ML-r²SCAN+rVV10 gives 1L-MoS2 on an AuAl2(111) electrode a unrelaxed work of separation of 0.72 J/m².
ML-r²SCAN+rVV10 gives 1L-WS2 on a Tl(10-10) electrode a unrelaxed work of separation of 0.40 J/m².
ML-r²SCAN+rVV10 gives 1L-ZrSe3 on a Pd(111) electrode a unrelaxed work of separation of 1.84 J/m².
ML-r²SCAN+rVV10 predicts that 1L-arsenene on a Tl(0001) electrode has a unrelaxed work of separation of 0.48 J/m².
ML-r²SCAN+rVV10 predicts that 1L-MoSi2N4 on a WSi2(110) electrode has a unrelaxed work of separation of 0.39 J/m².
ML-r²SCAN+rVV10 predicts that 1L-ZrS3 on a TaS2 electrode has a unrelaxed work of separation of 0.28 J/m².
ML-r²SCAN+rVV10 gives 1L-SnSe2 on an Ag(110) electrode a unrelaxed work of separation of 1.09 J/m².
ML-r²SCAN+rVV10 predicts that 1L-MoS2 on a NbSe2 electrode has a unrelaxed work of separation of 0.30 J/m².
ML-r²SCAN+rVV10 predicts that 1L-MoSSe (Se side down) on a NbSe2 electrode has a unrelaxed work of separation of 0.32 J/m².
ML-r²SCAN+rVV10 predicts that 1L-α-In2Se3 (octahedral In down) on a Cd(0001) electrode has a unrelaxed work of separation of 0.55 J/m².
ML-r²SCAN+rVV10 predicts that 1L-BiOCl on a TiSe2 electrode has a unrelaxed work of separation of 0.22 J/m².
ML-r²SCAN+rVV10 predicts that monolayer HfSe2 on Hf(0001) has a unrelaxed work of separation of 1.97 J/m².